Machine-learning estimates, not calculations

ML-predicted r2SCAN+rVV10 predicts that the Au(001)/PtSi(011) (MnP type) interface (remark: this method has passed no lab check, and failed one on pairs that react) has an interfacial work of separation of 2.45 J/m2.
ML-predicted r2SCAN+rVV10 gives a V2B3(010)/CuSe2(001) junction an interfacial work of separation of 3.2 J/m2.
ML-predicted r2SCAN+rVV10 gives a NbRu(111)/PbS(100) junction (remark: this method failed a lab check: work of separation) an interfacial work of separation of 2.37 J/m2.
ML-predicted r2SCAN+rVV10 gives P63mc Ru7B3(10-10) on P2/c ScTaO4(010) (remark: this method failed a lab check: work of separation) an interfacial work of separation of 1.43 J/m2.
ML-predicted r2SCAN+rVV10 predicts that a SrRuO3(100)/CdTe(110) junction (remark: this method failed a lab check: work of separation) has an interfacial work of separation of 0.67 J/m2.
ML-predicted r2SCAN+rVV10 predicts that Pm-3m TiRu(110) on P3121 BeF2(10-11) (remark: this method failed a lab check: work of separation) has an interfacial work of separation of 1.2 J/m2.
ML-predicted r2SCAN+rVV10 predicts that the W(110)/MoO2(100) (tugarinovite type) interface (remark: this method has passed no lab check, and failed one on pairs that react) has an interfacial work of separation of 2.8 J/m2.
ML-predicted r2SCAN+rVV10 predicts that a TiSi2(021) (Cmcm)/Cu3TaS4(110) junction (remark: this method failed a lab check: work of separation) has an interfacial work of separation of 1.23 J/m2.
ML-predicted r2SCAN+rVV10 predicts that a Pb(100)/LaMg3(100) junction has an interfacial work of separation of 1.63 J/m2.
ML-predicted r2SCAN+rVV10 predicts that a Tc(10-10)/Nb2Se3(10-1) junction has an interfacial work of separation of 1.92 J/m2.
ML-predicted r2SCAN+rVV10 predicts that a Li(100)/FeAl6(111) junction has an interfacial work of separation of 1.74 J/m2.
ML-predicted r2SCAN+rVV10 predicts that a Sr(0001)/CaI2(0001) junction (remark: this method failed a lab check: work of separation) has an interfacial work of separation of 0.26 J/m2.